(100) Cd2O8Ti3 surface (No. 12) by ML-r2SCAN → ionization potential 6.05 eV
(010) Cd4Hg3I2Te6 surface (No. 8) by ML-r²SCAN+rVV10 → ionization potential 5.62 eV
Ca7GeMo8O32 (P1), (1-21) surface by ML-r2SCAN → ionization potential 6.63 eV
(20-1) AsK2LiO4 surface (No. 12) by ML-r2SCAN → ionization potential 4.89 eV
(11-20) Cu3Hf2O15SiZn6 surface (No. 174) by ML-r2SCAN → ionization potential 5.75 eV
(100) MnO3Ti surface (No. 38) by ML-r²SCAN+rVV10 → ionization potential 4.72 eV
Rh5Ir3O12 (R3), (0001) surface by ML-r2SCAN → ionization potential 5.08 eV
(100) BH4Na surface (No. 84) by ML-r2SCAN → ionization potential 7.45 eV
NaCrGeS3 (P21/m), (012) surface by ML-r²SCAN+rVV10 → ionization potential 4.66 eV
(110) As2CsO8Ta surface (No. 3) by ML-r2SCAN → ionization potential 7.13 eV
LiBiPd2S4 (P4/nmm), (001) surface by ML-r2SCAN → ionization potential 4.94 eV
RbKSiTe3 (P-1), (011) surface by ML-r²SCAN+rVV10 → ionization potential 4.37 eV
(320) CSeSn surface (No. 29) by ML-r²SCAN+rVV10 → ionization potential 4.73 eV
(010) AcN6W2Y surface (No. 15) by ML-r2SCAN → ionization potential 5.05 eV
(100) Ag2MoO4 surface (No. 227) by ML-r²SCAN+U+rVV10 → ionization potential 6.26 eV
B2O3 (P-3m1), (01-11) surface by ML-r2SCAN → ionization potential 8.14 eV
(001) Mo5O17Tl4 surface (No. 2) by ML-r2SCAN → ionization potential 6.71 eV
(100) F6NiY surface (No. 2) by ML-r²SCAN+U → ionization potential 8.94 eV
(10-12) CdSe surface (No. 164) by ML-r²SCAN+rVV10 → ionization potential 5.83 eV
(010) IO2SbSr surface (No. 63) by ML-r2SCAN → ionization potential 6.20 eV
BaAl2Te2Se2 (Cccm), (011) surface by ML-r²SCAN+rVV10 → ionization potential 6.00 eV
(010) AgScSe2 surface (No. 33) by ML-r2SCAN → ionization potential 6.15 eV
(101) Ba3MnS5 surface (No. 140) by ML-r²SCAN+rVV10 → ionization potential 4.61 eV
(100) AgBiBr4 surface (No. 12) by ML-r²SCAN+D4 → ionization potential 6.51 eV